Estimated by a model fitted to DFT

| formula | method | remark | result |
|---|---|---|---|
| P-3m1 MgBr2(0001) on P-3m1 MgO2H2(0001) | ML-estimated r2SCAN+rVV10 | - | ideal work of separation (W_sep) 0.21 J/m2 |
| Ir(111)/YB2(10−11) (aluminium diboride type) stack | ML-estimated r2SCAN+rVV10 | this method has passed no lab check, and failed one on pairs that react | separation work 4.17 J/m2 |
| hexagonal ScB2(0001)/TiSi2(001) [Fddd] | ML-estimated r2SCAN+rVV10 | - | ideal work of separation (W_sep) 4.55 J/m2 |
| tetragonal CuAl2(101)/orthorhombic RuGa2(111) | ML-estimated r2SCAN+rVV10 | this method failed a lab check: work of separation | ideal work of separation (W_sep) 2.98 J/m2 |
| Pm-3m FeNi3(110) on P-3m1 Sm2O2S(0001) | ML-estimated r2SCAN+rVV10 | this method failed a lab check: work of separation | ideal work of separation (W_sep) 2.15 J/m2 |
| Cmcm Hf3AlN(001) on R-3m Sb(0001) | ML-estimated r2SCAN+rVV10 | - | ideal work of separation (W_sep) 1.74 J/m2 |
| Au(001)/Li2CO3(001) (zabuyelite type) stack | ML-estimated r2SCAN+rVV10 | this method failed a lab check: a work of adhesion's change between two substrates | separation work 0.45 J/m2 |
| antiperovskite Ti3AlC(111)/cubic NaBr(110) | ML-estimated r2SCAN+rVV10 | this method failed a lab check: work of separation | ideal work of separation (W_sep) 0.8 J/m2 |